Bi2SSe2 (space group R3m, No. 160), C-for-S substitution, in the growth that favours it most by ML-r2SCAN+rVV10 with HSE06 band edges (remark: further charges may be stable) -> formation energy with Fermi level in mid gap 3.8 eV
cesium bismuth antimonide Cs2BiSb2 (space group Fmmm, No. 69), Ni interstitial defect by an ML model of the study of a defect (r2SCAN, against HSE06's band edges) (remark: further charges may be stable) -> defect's formation energy in mid-gap, under the growth that favours it 1.3 eV
strontium tungsten oxide Sr2W3O10 (space group C2/m, No. 12), vacancy on the W sublattice, in the growth that favours it most by ML-r2SCAN with HSE06 band edges (remark: further charges may be stable) -> formation energy with Fermi level in mid gap 2.3 eV
low-pressure BMg3N3, vacancy on the N sublattice, in the growth that favours it most by ML-r2SCAN with HSE06 band edges (remark: further charges may be stable) -> formation energy with Fermi level in mid gap 0.4 eV
ordered ZnTe0.25Se0.75 (space group P-43m, No. 215), Al-for-Zn substitution, in the growth that favours it most by ML-r2SCAN+rVV10 with HSE06 band edges (remark: further charges may be stable) -> formation energy with Fermi level in mid gap -0.1 eV
sodium sulfide Na2S (space group Fm-3m, No. 225), Br-for-S substitution, in the growth that favours it most by ML-r2SCAN with HSE06 band edges (remark: further charges may be stable) -> formation energy with Fermi level in mid gap -0.7 eV
Na3S3Se6Ta4Tl (space group Pnma, No. 62), Pb-for-Tl substitution, in the growth that favours it most by ML-r2SCAN with HSE06 band edges (remark: further charges may be stable) -> formation energy with Fermi level in mid gap 0.4 eV
gallium selenide GaSe2 (space group P1, No. 1), N-for-Se substitution, in the growth that favours it most by ML-r2SCAN+rVV10 with HSE06 band edges (remark: further charges may be stable) -> formation energy with Fermi level in mid gap 2.5 eV
rubidium cadmium oxide Rb6CdO4 (space group P63mc, No. 186), N-for-O substitution by an ML model of the study of a defect (r2SCAN+rVV10, against HSE06's band edges) (remark: further charges may be stable) -> defect's formation energy in mid-gap, under the growth that favours it 2.9 eV
calcium zirconium oxide Ca2Zr3O8 (space group C2/m, No. 12), H interstitial defect by an ML model of the study of a defect (r2SCAN, against HSE06's band edges, with one trapped carrier's self-interaction removed) (remark: further charges may be stable) -> defect's formation energy in mid-gap, under the growth that favours it 0.3 eV
strontium sulfide SrS2 (space group Pa-3, No. 205), Br-for-S substitution, in the growth that favours it most by ML-r2SCAN with HSE06 band edges (remark: further charges may be stable) -> formation energy with Fermi level in mid gap 1.2 eV
benitoite-type BaO9Si3Ti, O self-interstitial, in the growth that favours it most by ML-r2SCAN with HSE06 band edges (remark: further charges may be stable) -> formation energy with Fermi level in mid gap 2.7 eV
AgLaSSe2Sr (space group Cmcm, No. 63), Na-for-Ag substitution, in the growth that favours it most by ML-r2SCAN+rVV10 with HSE06 band edges (remark: further charges may be stable) -> formation energy with Fermi level in mid gap 1.0 eV
MoSe2 (space group R3m), interstitial Co by an ML model of the study of a defect (r2SCAN+rVV10, against HSE06's band edges) (remark: further charges may be stable) -> defect's formation energy in mid-gap, under the growth that favours it 1.7 eV
Ba5SrO6 (space group C2/m), interstitial H by an ML model of the study of a defect (r2SCAN, against HSE06's band edges, with one trapped carrier's self-interaction removed) (remark: further charges may be stable) -> defect's formation energy in mid-gap, under the growth that favours it 0.4 eV
Na3BAs2 (space group C2/c), B on As's site, in the growth that favours it most by ML-r2SCAN+rVV10 with HSE06 band edges (remark: further charges may be stable) -> formation energy with Fermi level in mid gap 3.2 eV
AgNiHgGeS4 (space group I-4), S vacancy, in the growth that favours it most by ML-r2SCAN with HSE06 band edges (remark: further charges may be stable) -> formation energy with Fermi level in mid gap 1.1 eV
ordered Cd0.2Zn0.8Se (space group R3m, No. 160), Li-for-Zn substitution, in the growth that favours it most by ML-r2SCAN with HSE06 band edges (remark: further charges may be stable) -> formation energy with Fermi level in mid gap -0.1 eV
platinum tin sulfide Pt2SnS6 (space group C2/m, No. 12), Mn-for-Sn substitution, in the growth that favours it most by ML-r2SCAN+rVV10 with HSE06 band edges (remark: further charges may be stable) -> formation energy with Fermi level in mid gap 0.2 eV
ordered LiTa0.5Nb0.5O2 (space group Amm2, No. 38), H interstitial defect by an ML model of the study of a defect (r2SCAN+rVV10, against HSE06's band edges) (remark: further charges may be stable) -> defect's formation energy in mid-gap, under the growth that favours it 2.8 eV
Zn2Si2SbP3 (space group C2), Fe on Zn's site, in the growth that favours it most by ML-r2SCAN with HSE06 band edges (remark: further charges may be stable) -> formation energy with Fermi level in mid gap 1.4 eV
Mg2In2O5 (space group Ima2), interstitial H, in the growth that favours it most by ML-r2SCAN with HSE06 band edges (remark: further charges may be stable) -> formation energy with Fermi level in mid gap -0.1 eV
bismuth aluminum sulfide BiAlS3 (space group P21/m, No. 11), H interstitial defect, in the growth that favours it most by ML-r2SCAN+rVV10 with HSE06 band edges (remark: further charges may be stable) -> formation energy with Fermi level in mid gap 0.8 eV
O4SiZn2 (space group Pbca, No. 61), H interstitial defect by an ML model of the study of a defect (r2SCAN, against HSE06's band edges) (remark: further charges may be stable) -> defect's formation energy in mid-gap, under the growth that favours it 0.3 eV
orthorhombic Mo3O12Sc2, Mg-for-Sc substitution, in the growth that favours it most by ML-r2SCAN with HSE06 band edges (remark: further charges may be stable) -> formation energy with Fermi level in mid gap 0.8 eV
CSi (space group R3m, No. 160), Ni-for-Si substitution, in the growth that favours it most by ML-r2SCAN with HSE06 band edges (remark: further charges may be stable) -> formation energy with Fermi level in mid gap 4.2 eV
ordered ZnTe0.8S0.2 (space group Imm2, No. 44), Li-for-Zn substitution, in the growth that favours it most by ML-r2SCAN+rVV10 with HSE06 band edges (remark: further charges may be stable) -> formation energy with Fermi level in mid gap -0.3 eV
SrPdSe (space group F-43m), Sr vacancy, in the growth that favours it most by ML-r2SCAN+rVV10 with HSE06 band edges (remark: further charges may be stable) -> formation energy with Fermi level in mid gap 0.7 eV
ordered Mg0.2Cd0.8Se (space group R3m, No. 160), vacancy on the Se sublattice, in the growth that favours it most by ML-r2SCAN+rVV10 with HSE06 band edges (remark: further charges may be stable) -> formation energy with Fermi level in mid gap 1.2 eV
AgAlO2 (space group Ibam), Pb on Al's site, in the growth that favours it most by ML-r2SCAN+rVV10 with HSE06 band edges (remark: further charges may be stable) -> formation energy with Fermi level in mid gap 2.3 eV
Y2TiO5 (space group Pnma), Ga on Ti's site, in the growth that favours it most by ML-r2SCAN with HSE06 band edges (remark: further charges may be stable) -> formation energy with Fermi level in mid gap 0.1 eV
strontium silver antimonide SrAgSb (space group P63/mmc, No. 194), H interstitial defect, in the growth that favours it most by ML-r2SCAN+rVV10 with HSE06 band edges (remark: further charges may be stable) -> formation energy with Fermi level in mid gap 0.7 eV